Estimates, from a fitted model

Table. ML-estimated volume per atom V₀ [Å³].
Sb₃B₅Pt₉: 14.48
SiW7: 15.25
NaYPO₃F₃: 12.44
Nb(NS)2 (C2/m): 16.10
Zn2BPt2: 13.20
Sn0.85Ni0.15O2: 11.42
GdNi₂Pd₂: 15.73
Rb₃TaAs₂O₉ (Pnma, No. 62): 17.35
H₁₀C₁₀SBrO: 11.17
Sr₂Ca(BO₂)₆: 11.60
Ca₁₁Pb₃C₇.₆S₀.₄: 22.3
Ni₈GeP₇: 12.67
ZnCuSiS₄: 19.37
SrK₂ZnSb₂: 33.3
Pr₀.₈KNd₀.₂Se₂O₈: 14.75
Hf₀.₇₁Cd₀.₂₉N₂: 10.87